{"formula": "LiF(110)–Cd(0001) interface", "xc": "ML-r2SCAN+rVV10 with HSE06 band edges", "n-type SBH [eV]": 5.78}
{"formula": "Zr9SnBi2O3", "sg": "Cmcm", "xc": "ML-DFT-r2SCAN", "modulus of elasticity in shear [GPa]": 39.4}
{"formula": "amorphous W0.58Sn0.42O2.58", "xc": "ML-r2SCAN+rVV10", "remark": "a learned potential made the glass", "Young modulus [GPa]": 57}
{"formula": "BiAlSe3", "sg": "R3m", "case": "calculated at 300 K", "xc": "ML-r2SCAN+rVV10", "κL (isotopically pure) [W m-1 K-1]": 2.29}